Estimated by a model fitted to DFT

Q: What does ML-estimated HSE06 give for a complex of the Cu_i defect and substitutional Ga on the Si site at nearest-neighbour separation in 3C-SiC?
A: The binding energy with the Fermi level at mid-gap is 0.79 eV.

Task: estimate the surrogate HSE result for Mo on Al's site next to interstitial vanadium (V, which isn't a vacancy) in wurtzite AlN (space group P63mc) (remark: shallow levels aren't counted).
Answer: (1−/2−) CTL above the VBM 5.34 eV

Q: What does ML-HSE06 give for B on Ge's site next to interstitial Mn in diamond-cubic Ge (space group Fd-3m)?
A: The binding energy of the neutral pair is 1.09 eV.

Task: estimate the ML-estimated HSE06 result for the Mo_Hf substitutional defect with one Ba atom in place of a host Hf atom as its nearest neighbour in monoclinic HfO2.
Answer: binding energy evaluated at the conduction band's bottom -0.54 eV

Q: What does ML-predicted r2SCAN give for B_i, q = +1 in HfSiO4 (zircon-type)?
A: The migration energy is 0.86 eV.

Task: estimate the ML-estimated r²SCAN result for interstitial vanadium diffusion in ZnTe (charge state +1).
Answer: migration barrier 0.86 eV

Q: What does ML-HSE06 give for the Mg-on-O substitution adjacent to Re occupying one Mg site in MgO (space group Fm-3m) (remark: shallow levels aren't counted)?
A: The ε(+6/+5) measured down from the conduction band edge is 4.82 eV.

Q: What does ML-HSE06 give for a Mg_Ge substitution paired with a Li interstitial in zinc-blende SiGe (space group F-43m) (an ordered alloy)?
A: The binding energy (positive if they attract) (Fermi level at mid-gap) is 0.95 eV.